Formula, Symmetry, Functional, Remark, Result
KGeAsPC₇, P-1, ML-DFT-r2SCAN, -, predicted band gap 0.00 eV
a-S₇₃Ge₂₃Sb₄, -, ML-r²SCAN with HSE06's shift, a learned potential made the glass; this method failed a lab check, predicted Tauc gap 2.36 eV